Surrogate-model predictions

compound & system & theory & remark & E_C − ε(-1/-2) [eV] \\
\hline
α-quartz SiO2 & nearest-neighbour configuration of the Si vacancy and an extra Na atom between lattice sites & ML-predicted HSE06 & shallow levels aren't counted & 3.37 \\